Estimates for ideal, clean interfaces

| formula | theory | remark | work of separation [J m⁻²] |
|---|---|---|---|
| face-centered cubic Ag (111) with a tetragonal Ni3P (101) overlayer | ML-estimated r2SCAN+rVV10 | - | 2.22 |
| trigonal PtS2 (0001) with a monoclinic TaTe2 (20-1) overlayer | ML-estimated r2SCAN+rVV10 | this method failed a lab check: work of separation | 0.36 |
| marcasite-type NiSb2 (101) with a cubic LaMg (100) overlayer | ML-estimated r2SCAN+rVV10 | - | 2.38 |
| hexagonal LaZn5 (0001) with a CsCl-type NdCd (100) overlayer | ML-estimated r2SCAN+rVV10 | - | 2.5 |
| tetragonal Cr5B3 (101) with a hexagonal Mo2GaC (0001) overlayer | ML-estimated r2SCAN+rVV10 | - | 5.77 |
| C2/c Bi2Ti4O11(100) on I4/mmm K2HgO2(001) | ML-estimated r2SCAN+rVV10 | - | 0.36 |
| B27-TiB (001) with a B2 HoMg (100) overlayer | ML-estimated r2SCAN+rVV10 | - | 3.39 |
| P4/mbm Hf3Si2(100) on Fm-3m Na2S(110) | ML-estimated r2SCAN+rVV10 | this method failed a lab check: work of separation | 1.26 |
| cubic NaCl (100) with a D03 Fe3Al (100) overlayer | ML-estimated r2SCAN+rVV10 | this method failed a lab check: work of separation | 0.5 |
| antifluorite Ir2P (110) with a tetragonal MoSi2 (001) overlayer | ML-estimated r2SCAN+rVV10 | - | 3.78 |
| C2/m Lu2Si2O7(010) on C2/c PrNbO4(22-1) | ML-estimated r2SCAN+rVV10 | - | 1.44 |
| orthorhombic Zr3AlN (001) with a MAX-phase Ti2AlN (0001) overlayer | ML-estimated r2SCAN+rVV10 | - | 3.74 |
| fcc Pt (110) with a cubic NiAl (110) overlayer | ML-estimated r2SCAN+rVV10 | - | 4.63 |
| TiSi2-type RuAl2 (111) with a tetragonal Ba2SnO4 (001) overlayer | ML-estimated r2SCAN+rVV10 | - | 1.05 |
| cubic CdS (110) with a pyrite-type PdAs2 (100) overlayer | ML-estimated r2SCAN+rVV10 | this method failed a lab check: work of separation | 0.84 |
| trigonal Ag2BaS2 (0001) with a cubic Nb3Sn (100) overlayer | ML-estimated r2SCAN+rVV10 | this method failed a lab check: work of separation | 2.07 |
| rhombohedral GeTe (11-20) with a MAX-phase Ti2GaN (10-10) overlayer | ML-estimated r2SCAN+rVV10 | this method failed a lab check: work of separation | 1.25 |
| I4/mmm TiAl3(001) on Pnma SrRuO3(010) | ML-estimated r2SCAN+rVV10 | - | 5.04 |
| tetragonal MgSiAs2 (101) with a tetragonal TiAl (110) overlayer | ML-estimated r2SCAN+rVV10 | this method failed a lab check: work of separation | 1.81 |
| chalcopyrite CuBS2 (110) with a trigonal MgBe2N2 (10-11) overlayer | ML-estimated r2SCAN+rVV10 | - | 0.55 |
| Im-3m Mo(110) on P-3m1 ZrTe2(0001) | ML-estimated r2SCAN+rVV10 | - | 1.64 |
| cubic ScF3 (110) with a cubic SiGe (110) overlayer | ML-estimated r2SCAN+rVV10 | - | 0.99 |
| Im-3m Ta(110) on P2/c GdTaO4(001) | ML-estimated r2SCAN+rVV10 | this method failed a lab check: work of separation | 1.96 |
| hexagonal Hf5Al3N (10-10) with a WC-type MoP (0001) overlayer | ML-estimated r2SCAN+rVV10 | - | 4.48 |
| Zr(0001) on LaInO3(010) (orthorhombic perovskite structure) | ML-estimated r2SCAN+rVV10 | this method failed a lab check: a work of adhesion's change between two substrates | 4.11 |
| Cmcm ZrGe2(010) on P4mm BaTiO3(100) | ML-estimated r2SCAN+rVV10 | this method failed a lab check: work of separation | 1.9 |
| cubic CaS (100) with an antifluorite K2Te (110) overlayer | ML-estimated r2SCAN+rVV10 | - | 0.39 |
| cubic Ge (100) with a tetragonal CuAu (110) overlayer | ML-estimated r2SCAN+rVV10 | this method failed a lab check: work of separation | 2.46 |
| hexagonal MoSe2 (0001) with a cubic HfB12 (111) overlayer | ML-estimated r2SCAN+rVV10 | this method failed a lab check: work of separation | 0.58 |
| tetragonal BAsO4 (100) with a tetragonal Nb4N5 (001) overlayer | ML-estimated r2SCAN+rVV10 | this method failed a lab check: work of separation | 1.09 |
| cubic Ge (100) with a cubic LaPt2 (111) overlayer | ML-estimated r2SCAN+rVV10 | this method failed a lab check: work of separation | 2.43 |
| Immm LiC(101) on R-3m RbYS2(10-11) | ML-estimated r2SCAN+rVV10 | - | 0.41 |